# Approximate values from a learned model for known or invented materials

ML-r2SCAN+rVV10 run on Cu(001)/C49-structured TiSi2(001) stack (remark: this method failed a lab check) finished: separation work = 3.2 J/m2
ML-r2SCAN run on VCaO3F (space group P21/m) finished: heat of formation = -3.2 eV atom⁻¹
ML-r2SCAN run on Co3K8S4O4 (010) (space group Cc), from the bulk band edges finished: valence band maximum below the vacuum level = 3.0 eV
ML-r2SCAN with HSE06 band edges run on Ge(110) contacted by ScGa (remark: this method failed a lab check) finished: electron injection barrier = 0.4 eV